Surrogate-model predictions

Calculations on Au(111) on top of MgNb2O6(100) with ML-estimated r²SCAN+rVV10 (remark: this method failed a lab check: work of separation) yield an ideal work of separation of 0.73 J/m^2.
With ML-estimated r²SCAN+rVV10, we obtain for P6/mmm BaAg5(11-21) on Im-3m Ta(100) an ideal work of separation of 2.59 J/m^2.
Calculations on Pt(111) on top of Zr(10-10) with ML-estimated r²SCAN+rVV10 yield an ideal work of separation of 5.73 J/m^2.
With ML-estimated r²SCAN+rVV10, we obtain for Ti3Al(20-21) on top of SrMg(111) an ideal work of separation of 2.06 J/m^2.
With ML-estimated r²SCAN+rVV10, we obtain for YP(100) on top of PdSb2(100) an ideal work of separation of 0.82 J/m^2.
Calculations on V2B3(010) on top of TmTl(110) with ML-estimated r²SCAN+rVV10 yield an ideal work of separation of 3.13 J/m^2.
Calculations on Nb(110) on top of RuSi(100) with ML-estimated r²SCAN+rVV10 (remark: this method failed a lab check: work of separation) yield an ideal work of separation of 4.74 J/m^2.
With ML-estimated r²SCAN+rVV10, we obtain for LaSe(100) on top of Zn2SnO4(100) [spinel (110)] (remark: this method failed a lab check: work of separation) an ideal work of separation of 2.3 J/m^2.
Calculations on P6/mmm HfB2(0001) on P-3m1 ZrTe2(0001) with ML-estimated r²SCAN+rVV10 yield an ideal work of separation of 1.97 J/m^2.
Calculations on LaNi2(110) on top of Nb2Se(001) with ML-estimated r²SCAN+rVV10 yield an ideal work of separation of 2.02 J/m^2.
With ML-estimated r²SCAN+rVV10, we obtain for Sc(0001) in contact with LiCl(001) (remark: this method failed a lab check: a work of adhesion's change between two substrates) an ideal work of separation of 0.58 J/m^2.
With ML-estimated r²SCAN+rVV10, we obtain for δ-NbN(100) on top of YB6(110) an ideal work of separation of 2.13 J/m^2.
Calculations on Cu6Sn5(100) on top of GaAs(110) with ML-estimated r²SCAN+rVV10 (remark: this method failed a lab check: work of separation) yield an ideal work of separation of 1.09 J/m^2.
Calculations on ScRh3(100) on top of Al(111) with ML-estimated r²SCAN+rVV10 yield an ideal work of separation of 5.47 J/m^2.
Calculations on TiN(100) on top of CuRhO2(10-11) with ML-estimated r²SCAN+rVV10 (remark: this method failed a lab check: work of separation) yield an ideal work of separation of 2.3 J/m^2.
Calculations on YP(100) on top of Co2MnSi(110) with ML-estimated r²SCAN+rVV10 yield an ideal work of separation of 1.95 J/m^2.
With ML-estimated r²SCAN+rVV10, we obtain for Im-3m Fe(110) on C2/m Nb2Se(100) an ideal work of separation of 3.05 J/m^2.
With ML-estimated r²SCAN+rVV10, we obtain for RuO2(110) on top of InGaSb2(112) [zincblende (110)] (remark: this method failed a lab check: work of separation) an ideal work of separation of 1.41 J/m^2.
With ML-estimated r²SCAN+rVV10, we obtain for Sb(0001) on Ti-ended CaTiO3(010) (orthorhombic perovskite structure) (remark: this method failed a lab check: a work of adhesion's change between two substrates) an ideal work of separation of 0.36 J/m^2.
With ML-estimated r²SCAN+rVV10, we obtain for Ni3Si(111) on top of ZrSiS(001) an ideal work of separation of 1.48 J/m^2.
Calculations on InTe(100) on top of IrO2(110) with ML-estimated r²SCAN+rVV10 yield an ideal work of separation of 1.86 J/m^2.
With ML-estimated r²SCAN+rVV10, we obtain for MnPd(101) on top of V3Ge(110) an ideal work of separation of 4.56 J/m^2.
Calculations on VIr3(111) on top of ThOS(001) with ML-estimated r²SCAN+rVV10 (remark: this method failed a lab check: work of separation) yield an ideal work of separation of 1.99 J/m^2.
Calculations on Ag2F(10-10) on top of monoclinic HfO2(11-1) with ML-estimated r²SCAN+rVV10 (remark: this method failed a lab check: work of separation) yield an ideal work of separation of 1.28 J/m^2.
Calculations on monoclinic MoO2(100) on top of NdGaO3(110) with ML-estimated r²SCAN+rVV10 (remark: this method failed a lab check: work of separation) yield an ideal work of separation of 1.85 J/m^2.
Calculations on NbSi2(0001) on top of Be(0001) with ML-estimated r²SCAN+rVV10 yield an ideal work of separation of 2.95 J/m^2.
Calculations on PdHg(101) on top of Ta3Al2C(100) with ML-estimated r²SCAN+rVV10 yield an ideal work of separation of 2.96 J/m^2.
With ML-estimated r²SCAN+rVV10, we obtain for CuTe(001) on top of CaO2(001) (remark: this method failed a lab check: work of separation) an ideal work of separation of 0.33 J/m^2.
Calculations on MnPt(110) on top of hexagonal La(0001) with ML-estimated r²SCAN+rVV10 yield an ideal work of separation of 3.07 J/m^2.
With ML-estimated r²SCAN+rVV10, we obtain for Pm-3m CsHgF3(110) on F-43m TiPtSn(110) an ideal work of separation of 2.48 J/m^2.
With ML-estimated r²SCAN+rVV10, we obtain for V3Sb(111) on top of Ge(111) (remark: this method failed a lab check: work of separation) an ideal work of separation of 3.42 J/m^2.
With ML-estimated r²SCAN+rVV10, we obtain for Pm-3m ScPt(110) on Fm-3m LiBr(110) (remark: this method failed a lab check: work of separation) an ideal work of separation of 0.58 J/m^2.